Surrogate-model predictions

With ML-HSE06, we obtain for a nearest-neighbor pair of the Hf vacancy and substitutional Y on the Hf sublattice in monoclinic HfO2 (remark: shallow levels aren't counted) a 0/-1 transition level relative to the CBM (downward) of 4.58 eV. With surrogate HSE06, we obtain for the La_Hf-V_Hf complex in HfZrO4 (Pc) (an ordered alloy) (remark: shallow levels aren't counted) a charge transition level (+1/0) below the conduction band minimum of 4.79 eV. With ML-HSE06, we obtain for the first-neighbour pair formed by the P-on-Si substitution and interstitial C in α-quartz SiO2 a Fermi-level-dependent binding energy at the valence band's top of -1.95 eV. With surrogate HSE06, we obtain for I on Si's site next to interstitial H in 4H-SiC (remark: shallow levels aren't counted) an energy of the +4/+2 transition above the valence band top of 0.06 eV. Calculations on a complex of a Fe atom at an interstitial site and an extra, interstitial K atom in silicon with estimated HSE06 yield a Fermi-level-dependent binding energy at mid-gap of 0.02 eV. Calculations on the Si_Ga-Te_O complex in β-Ga2O3 with estimated HSE06 (remark: shallow levels aren't counted) yield a transition level for +5/+3 relative to the VBM of 0.66 eV.